monoclinic TcCa2LiN4 (10-1) surface (P2_1/m), from the bulk band edges / ML-HSE06 / ionization potential (IP): 4.03 eV
monoclinic silver aluminate (010) surface (Cc), from the bulk band edges / ML-r2SCAN / ionization potential (IP): 5.84 eV
monoclinic HgMg5O6 (10-1) surface (C2/m), from the bulk band edges / ML-r2SCAN / ionization potential (IP): 4.69 eV
CaMg2(PO4)2 (P-1), (100) surface, from the bulk band edges / ML-r2SCAN / ionization potential (IP): 7.68 eV
trigonal MoSc2Ba3O9 (11-20) surface (P-3m1), from the bulk band edges / ML-HSE06 / ionization potential (IP): 6.80 eV
monoclinic K3BS3 (10-1) surface (P2_1/c), from the bulk band edges / ML-r2SCAN+rVV10 / ionization potential (IP): 3.81 eV
monoclinic Nb3Y2CeO12 (111) surface (C2/c), from the bulk band edges / ML-r2SCAN / ionization potential (IP): 4.34 eV
triclinic BiSbO2S (101) surface (P-1), from the bulk band edges / ML-r2SCAN / ionization potential (IP): 5.01 eV